Machine-learning estimates, not calculations

Crystal	Space group	System	Method	Remark	Result
Si-I	-	1NN complex of Sb occupying one Si site with a single Se atom replacing Si	ML-estimated HSE06	-	binding energy (positive if they attract) (Sb_Si(+1) + Se_Si(0) + e⁻ → Sb_Si–Se_Si(0)) 0.78 eV
Si3N4	P63/m	C_N–V_N pair, q = 0, β-phase	estimated r2SCAN	-	diffusion barrier 5.1 eV
monoclinic HfO2	P21/c	I on the O site next to N substituting for O	ML-HSE06	-	binding energy (positive if they attract) (I_O(+3) + N_O(+3) → I_O–N_O(+6)) 0.26 eV
AlAs	F-43m	Cl_As–V_As pair, q = -1, zinc-blende	ML-predicted HSE06	-	hopping barrier for long-range diffusion 2.78 eV
A-type La2O3	-	Ga on O's site next to Ti on La's site	ML-predicted HSE06	shallow levels aren't counted	+1/0 level, VBM-referenced 3.03 eV
bulk hexagonal BN	-	single Hf atom replacing B and Sb at a site normally held by B on neighbouring sites	ML-estimated HSE06	-	binding energy for Hf_B(+1) + Sb_B(+1) → Hf_B–Sb_B(+2) -0.27 eV
β-Ga2O3	-	Ga at an interstitial site immediately neighbouring Na substituting for Ga	ML-HSE06	-	binding energy associated with Na_Ga(-2) + Ga_i(+3) → Na_Ga–Ga_i(+1) 3.43 eV
bixbyite In2O3	-	nearest-neighbor pair of Na substituting for In and La replacing an In atom	ML-predicted HSE06	shallow levels aren't counted	ε(-1/-2) referenced to the valence band edge 1.37 eV
rock-salt TaC	-	Ge_Ta–V_Ta complex	ML-r2SCAN	-	migration barrier 4.33 eV
rutile titania	P4_2/mnm	vanadium interstitial neighboring substitutional Si on the Ti site	surrogate HSE	-	binding energy (positive if they attract) (Si_Ti(0) + vanadium_i(0) → Si_Ti–vanadium_i(0)) 0.32 eV
3C-SiC	F-43m	nearest-neighbor pair of a Te_Si substitution and Ge replacing a C atom	ML-HSE06	-	complex binding energy, Ge_C(0) + Te_Si(+2) → Ge_C–Te_Si(+2) 0.09 eV
α-GaN	-	first-neighbour pair formed by C at a site normally held by Ga and Hf at a site normally held by Ga	ML-predicted HSE06	-	binding energy of the pair in charge state 0 0.73 eV